a-(SiO2)0.64(HfO2)0.21(ZnO)0.15 was studied in ML-r2SCAN+rVV10 (remark: a learned potential made the glass), where its volumetric mass density equals 4.00 g/cm^3.
Within ML-r2SCAN+rVV10, a-(SiO2)0.817(Y2O3)0.124(K2O)0.059 (remark: a learned potential made the glass) is found to have a volumetric mass density of 2.92 g/cm^3.
Within ML-r2SCAN meta-GGA, amorphous Co78B13C9 (remark: a learned potential made the glass) is found to have a volumetric mass density of 8.33 g/cm^3.
Within ML-r2SCAN+rVV10, a-(SiO2)0.632(CaO)0.332(La2O3)0.036 (remark: a learned potential made the glass) is found to have a volumetric mass density of 2.98 g/cm^3.
amorphous Ge17B11Te66S6 was studied in ML-r2SCAN+rVV10 (remark: a learned potential made the glass), where its volumetric mass density equals 5.05 g/cm^3.
Within ML-r2SCAN meta-GGA, amorphous Ni67P26Si7 (remark: a learned potential made the glass) is found to have a volumetric mass density of 7.26 g/cm^3.
Within ML-r2SCAN meta-GGA, Mg68Ir26Pt6 amorphous alloy (remark: a learned potential made the glass) is found to have a volumetric mass density of 6.64 g/cm^3.
Within ML-r2SCAN+rVV10, a-Ta30Se58S12 (remark: a learned potential made the glass) is found to have a volumetric mass density of 7.01 g/cm^3.
amorphous Sn65In28Co7 oxide was studied in ML-r2SCAN+rVV10 (remark: a learned potential made the glass), where its volumetric mass density equals 6.63 g/cm^3.
a-(La2O3)0.663(Al2O3)0.26(SrO)0.077 was studied in ML-r2SCAN+rVV10 (remark: a learned potential made the glass), where its volumetric mass density equals 5.54 g/cm^3.
Within ML-r2SCAN+rVV10, a-Al35Ga20Ti18Se27 (remark: a learned potential made the glass) is found to have a volumetric mass density of 4.27 g/cm^3.
Within ML-r2SCAN+rVV10, a-(SiO2)0.675(Na2O)0.108(B2O3)0.096(ZrO2)0.12 (remark: a learned potential made the glass) is found to have a volumetric mass density of 2.53 g/cm^3.
Within ML-r2SCAN+rVV10, amorphous As28In20Te18Se34 (remark: a learned potential made the glass) is found to have a volumetric mass density of 5.25 g/cm^3.
Within ML-r2SCAN meta-GGA, amorphous Ca45Ba28Mg21Pd6 (remark: a learned potential made the glass) is found to have a volumetric mass density of 2.99 g/cm^3.
Within ML-r2SCAN+rVV10, a-(GeO2)0.6(SiO2)0.4 (remark: a learned potential made the glass) is found to have a volumetric mass density of 3.08 g/cm^3.
a-Si19Te17S64 was studied in ML-r2SCAN+rVV10 (remark: a learned potential made the glass), where its volumetric mass density equals 2.74 g/cm^3.
Within ML-r2SCAN meta-GGA, amorphous Fe83Ta17 (remark: a learned potential made the glass) is found to have a volumetric mass density of 9.92 g/cm^3.
a-(B2O3)0.439(TiO2)0.561 was studied in ML-r2SCAN+rVV10 (remark: a learned potential made the glass), where its volumetric mass density equals 2.75 g/cm^3.
Within ML-r2SCAN+rVV10, a-Hf5Ge28P15Te52 (remark: a learned potential made the glass) is found to have a volumetric mass density of 5.32 g/cm^3.
amorphous Ge12In12Te76 was studied in ML-r2SCAN+rVV10 (remark: a learned potential made the glass), where its volumetric mass density equals 5.64 g/cm^3.
amorphous Ge38Sb20Te37S5 was studied in ML-r2SCAN+rVV10 (remark: a learned potential made the glass), where its volumetric mass density equals 5.51 g/cm^3.
Within ML-r2SCAN+rVV10, amorphous Mg84Ba16 oxide (remark: a learned potential made the glass) is found to have a volumetric mass density of 3.60 g/cm^3.
Within ML-r2SCAN+rVV10, amorphous Si37Mg28In19Sb16 oxide (remark: a learned potential made the glass) is found to have a volumetric mass density of 4.18 g/cm^3.
amorphous Zn31In28Ge24La17 oxide was studied in ML-r2SCAN+rVV10 (remark: a learned potential made the glass), where its volumetric mass density equals 5.87 g/cm^3.